# Approximate values from a learned model for materials that may not exist (not calculations)

With ML-r2SCAN+rVV10, we obtain for monoclinic NbAs₂(101̄) on top of tetragonal Ni₂B(110) (remark: this method failed a lab check) a work of separation (WoS) of 2.8 J/m^2.
Calculations on P4/mmm TaRu(101) on Fd-3m Si(111), fit 4 with ML-r2SCAN+rVV10 (remark: this method failed a lab check) yield a work of separation (WoS) of 3.6 J/m^2.
With ML-r2SCAN+rVV10, we obtain for P63/mcm Y5Ge3(10-10) on F-43m YPtSb(110) (remark: this method failed a lab check) a work of separation (WoS) of 2.3 J/m^2.
Calculations on 1:2 ordered perovskite Ba₃MgNb₂O₉(0001) on top of cubic ScPdSb(110) with ML-r2SCAN+rVV10 (remark: this method failed a lab check) yield a work of separation (WoS) of 1.1 J/m^2.